A fitted model's guesses for materials that may not exist:

1. Sr$_2$Si$_5$N$_8$ (space group Cc): ML-DFT-r2SCAN E(VB) − E(VB−1) 0.08 eV
2. Sn$_{12}$H$_8$B$_2$Br$_2$O$_2$ (space group P2$_1$/c): ML-r2SCAN+rVV10 E(VB) − E(VB−1) 0.01 eV
3. Li$_3$ZnAt$_4$ (space group I-42m): ML-r2SCAN+rVV10 E(VB) − E(VB−1) 0.33 eV
4. Tl$_2$C$_2$Se$_7$ (space group C2/c): ML-r2SCAN+rVV10 E(VB) − E(VB−1) 0.01 eV